Surrogate-model predictions (not first-principles results):

- ordered CdTe0.2S0.8 (I-4m2, no. 119), V(S): ML-DD-RSH-CAM (remark: further charges may be stable) (0/−) acceptor level above the valence band 1.8 eV
- YVO4 (I41/amd), N on O's site: ML-r²SCAN with HSE06 band edges (remark: further charges may be stable) (0/−) acceptor level above the valence band 2.3 eV